| crystal | symmetry | system | method | remark | result |
|---|---|---|---|---|---|
| interface of In0.875Al0.125As0.375P0.625 with Zn0.625Hg0.375Te, coherently strained to (001)-oriented GaSb | - | - | ML-HSE06+SOC | this method failed a lab check | valence-band offset (In0.875Al0.125As0.375P0.625 minus Hg0.375Zn0.625Te) -0.4 eV |
| Ba1 Ca2 Ge4 O12 Sr1 | I222, #23 | - | ML-r2SCAN meta-GGA | - | heat of formation -2.5 eV/atom |
| Fe on a 6H-SiC (000-1) substrate | - | - | ML-r²SCAN with HSE06 band edges | this method failed a lab check | n-type Schottky barrier height 1.0 eV |
| crystalline TiW/a-HfSiO4 stack | - | - | ML-r2SCAN meta-GGA | a learned potential made the glass | unrelaxed W_ad 2.8 J/m² |
| O5 Ta2 Zn1 | P1, #1 | - | ML-r²SCAN+rVV10 | - | predicted band gap 0.1 eV |
| Ir1 Ni2 O6 Zn1(0001) surface | R3, #146 | from the bulk band edges | ML-HSE06 hybrid DFT | - | IP 5.9 eV |
| amorphous SiO2/HfO2 with an oxide layer of In | - | - | ML-r2SCAN meta-GGA | a learned potential made the glass; this method failed a lab check; the HfO2 is largely crystalline | ΔV_T -0.17 V |
| a-Hf0.6Ge0.4O2/InGaAs2 interface | - | - | ML-r²SCAN with hybrid band edges | a learned potential made the glass; this method failed a lab check | conduction-band offset (Hf0.6Ge0.4O2 minus InGaAs2) 2.5 eV |